Properties predicted by machine learning (not simulated directly):

With ML-r2SCAN+rVV10, we obtain for the (213̄1) face of hexagonal FrAs₄O₆Br (P6/mmm) a surface energy of 0.4 J/m2.
With ML-r2SCAN+rVV10, we obtain for the (112̄0) face of rhombohedral Li₂ZnSeS (R3m) a surface energy of 0.6 J/m2.
Calculations on the (012) face of orthorhombic NbIrZn₂ (Pmmn) with ML-r²SCAN yield a surface energy of 1.8 J/m2.
Calculations on the (100) surface of InAl4Sb5 (Cmc21) with ML-r²SCAN yield a surface energy of 0.5 J/m2.
Calculations on the (112) face of tetragonal CaNiRh₆ (P4/mmm) with ML-r²SCAN yield a surface energy of 1.7 J/m2.
With ML-r2SCAN+rVV10, we obtain for the (021) face of orthorhombic carbon dioxide (Cmce) a surface energy of 0.1 J/m2.
Calculations on the (101̄0) face of hexagonal La₃RhIr₂In₃ (P6̄2m) with ML-r²SCAN yield a surface energy of 1.1 J/m2.
With ML-r2SCAN+rVV10, we obtain for the (131) surface of Cs3GaS3 (C2/m) a surface energy of 0.3 J/m2.